Task: estimate the ML-r²SCAN result for the Sc3Mg/a-HfSiO4 interface (remark: a learned potential made the glass).
Answer: work of adhesion Wad for rigid separation 2.95 J/m2